crystal & symmetry & case & theory & remark & result \\
\hline
SrCaCdAs2 & Cmc21 & interstitial H & an ML model of the study of a defect (r²SCAN+rVV10, against HSE06's band edges) & further charges may be stable & defect's formation energy in mid-gap, under the growth that favours it 1.44 eV \\
NaLaS2 & C2/m & N on S's site, in the growth that favours it most & ML-r²SCAN+rVV10 with HSE06 band edges & further charges may be stable & formation energy with Fermi level in mid gap 1.70 eV \\
AgP15 & P-1 & Sb on P's site, in the growth that favours it most & ML-r²SCAN+rVV10 with HSE06 band edges & further charges may be stable & formation energy with Fermi level in mid gap 0.12 eV \\
Na$_{4}$CuAgSb$_{2}$ & Pmma & Sb-site Sn, at the defect's most favorable μ limit & ML-r²SCAN with HSE06 band edges & further charges may be stable & formation energy with Fermi level in mid gap 0.66 eV \\
cubic VFeSb & - & Sb-site Ge, at the defect's most favorable μ limit & ML-r²SCAN with HSE06 band edges & further charges may be stable & formation energy with Fermi level in mid gap 0.48 eV \\
MgGeSbP & C2 & P-site C, at the defect's most favorable μ limit & ML-r²SCAN with HSE06 band edges & further charges may be stable & formation energy with Fermi level in mid gap 2.36 eV \\
MgAl2O4 & P4122 & interstitial Al, in the growth that favours it most & ML-r²SCAN with HSE06 band edges & further charges may be stable & formation energy with Fermi level in mid gap 2.56 eV \\
BeGeNP & I2$_{1}$2$_{1}$2$_{1}$ & P vacancy, at the defect's most favorable μ limit & ML-r²SCAN with HSE06 band edges & further charges may be stable & formation energy with Fermi level in mid gap 2.23 eV \\
lutetium sulfide & P-1 & S vacancy, at the defect's most favorable μ limit & ML-r²SCAN with HSE06 band edges & further charges may be stable & formation energy with Fermi level in mid gap 1.17 eV \\
Ba$_{2}$SrWO$_{6}$ & C2/m & Sr-site La, at the defect's most favorable μ limit & ML-r²SCAN with HSE06 band edges & further charges may be stable & formation energy with Fermi level in mid gap -1.54 eV \\
AgCu$_{2}$TaTe$_{2}$S$_{2}$ & P222 & interstitial H & an ML model of the study of a defect (r²SCAN, against HSE06's band edges) & further charges may be stable & defect's formation energy in mid-gap, under the growth that favours it 1.96 eV \\
cesium cadmium fluoride & P6$_{3}$/mmc & Cs-site Sr, at the defect's most favorable μ limit & ML-r²SCAN+rVV10 with HSE06 band edges & further charges may be stable & formation energy with Fermi level in mid gap 0.00 eV \\
BaCa$_{2}$O$_{3}$ & P-3m1 & interstitial Ca, at the defect's most favorable μ limit & ML-r²SCAN with HSE06 band edges & further charges may be stable & formation energy with Fermi level in mid gap 1.57 eV \\
SrTl$_{2}$O$_{6}$ & P-31m & Tl vacancy & an ML model of the study of a defect (r²SCAN, against HSE06's band edges) & further charges may be stable & defect's formation energy in mid-gap, under the growth that favours it 3.35 eV \\
Si$_{4}$Se$_{3}$Ga & P-1 & Se vacancy, at the defect's most favorable μ limit & ML-r²SCAN+rVV10 with HSE06 band edges & further charges may be stable & formation energy with Fermi level in mid gap 1.84 eV \\
InAlN$_{2}$ & Pna2$_{1}$ & In-site Mo & an ML model of the study of a defect (r²SCAN, against HSE06's band edges) & further charges may be stable & defect's formation energy in mid-gap, under the growth that favours it 0.63 eV \\
lead orthosilicate & Pnma & interstitial O, at the defect's most favorable μ limit & ML-r²SCAN with HSE06 band edges & further charges may be stable & formation energy with Fermi level in mid gap 1.51 eV \\
W$_{3}$Se$_{2}$S$_{14}$ & P1 & Se-site Cl, at the defect's most favorable μ limit & ML-r²SCAN+rVV10 with HSE06 band edges & further charges may be stable & formation energy with Fermi level in mid gap 0.90 eV \\
SiC & F-43m & Mg on Si's site & an ML model of the study of a defect (r²SCAN, against HSE06's band edges) & further charges may be stable & defect's formation energy in mid-gap, under the growth that favours it 4.13 eV \\
Zr$_{2}$TiSnO$_{8}$ & P2 & Ti vacancy, at the defect's most favorable μ limit & ML-r²SCAN with HSE06 band edges & further charges may be stable & formation energy with Fermi level in mid gap 5.47 eV \\
Ba2HfO4 & I4/mmm & K on Ba's site, in the growth that favours it most & ML-r²SCAN with HSE06 band edges & further charges may be stable & formation energy with Fermi level in mid gap -0.59 eV \\
Li$_{3}$In$_{6}$Ga$_{3}$Sb$_{6}$Te$_{2}$S$_{4}$ & P-1 & Li vacancy, at the defect's most favorable μ limit & ML-r²SCAN+rVV10 with HSE06 band edges & further charges may be stable & formation energy with Fermi level in mid gap 0.51 eV \\
TbSb3Se6 & P21/m & interstitial Na & an ML model of the study of a defect (r²SCAN+rVV10, against HSE06's band edges) & further charges may be stable & defect's formation energy in mid-gap, under the growth that favours it 0.80 eV \\
Lu$_{5}$GaO$_{9}$ & P-1 & Ga vacancy, at the defect's most favorable μ limit & ML-r²SCAN with HSE06 band edges & further charges may be stable & formation energy with Fermi level in mid gap 2.87 eV \\
chalcopyrite magnesium germanium arsenide & - & interstitial Ge, at the defect's most favorable μ limit & ML-r²SCAN with HSE06 band edges & further charges may be stable & formation energy with Fermi level in mid gap 3.00 eV \\
AgMg$_{2}$AlSe$_{4}$ & I-42m & Al-on-Mg antisite defect, at the defect's most favorable μ limit & ML-r²SCAN with HSE06 band edges & further charges may be stable & formation energy with Fermi level in mid gap 0.30 eV \\
MgZnTe2 & I-42d & Al on Zn's site, in the growth that favours it most & ML-r²SCAN+rVV10 with HSE06 band edges & further charges may be stable & formation energy with Fermi level in mid gap 0.15 eV \\
Ca5Mg3Si5Sb6As6 & Pbam & Ca on Si's site, in the growth that favours it most & ML-r²SCAN+rVV10 with HSE06 band edges & further charges may be stable & formation energy with Fermi level in mid gap 1.82 eV \\
Na$_{3}$AgO$_{2}$ & Ibam & O-site N, at the defect's most favorable μ limit & ML-r²SCAN with HSE06 band edges & further charges may be stable & formation energy with Fermi level in mid gap 4.03 eV \\
NbIrGe & F-43m & Ir-site La, at the defect's most favorable μ limit & ML-r²SCAN+rVV10 with HSE06 band edges & further charges may be stable & formation energy with Fermi level in mid gap 5.63 eV \\
Ba$_{4}$Ta$_{2}$TeO$_{12}$ & R3m & interstitial O, at the defect's most favorable μ limit & ML-r²SCAN with HSE06 band edges & further charges may be stable & formation energy with Fermi level in mid gap 2.54 eV \\
BiSiTe$_{3}$ & R-3 & Te-site Se, at the defect's most favorable μ limit & ML-r²SCAN+rVV10 with HSE06 band edges & further charges may be stable & formation energy with Fermi level in mid gap 0.09 eV \\